| Compound | Space group | Functional | Estimated energy gap [eV] |
|---|---|---|---|
| K2TiO2S | Cmcm | ML-DFT-HSE06 | 3.72 |
| Rb2PdSe2 | Cmc21 | ML-DFT-HSE06 | 1.82 |
| K2Hf3O6(O2) | Pmmn | ML-DFT-HSE06 | 4.15 |
| Sr12Ca3BeCd4O20 | C2/c | an ML model of an optimally tuned hybrid with spin-orbit coupling | 4.41 |
| BaLaCoO4 | C2/m | ML-DFT-HSE06 | 2.61 |
| Li2Sn3(V2O7)2 | P-1 | ML-DFT-HSE06 | 2.16 |
| Fe2Al4O9 | C2/m | ML-GW (G0W0@r2SCAN) | 3.72 |
| YSc(BO3)2 | R-3 | ML-DD-r2SCANH with spin-orbit coupling | 8.35 |
| InSi2As | Pmn21 | ML-DFT-HSE06 | 1.06 |
| MgP4O11 | P21/c | ML-DFT-HSE06 | 7.46 |
| Ti2F7 | Imma | ML-DFT-HSE06 | 2.05 |
| In5As2PSe3 | Pmm2 | ML-HSEsol | 0.96 |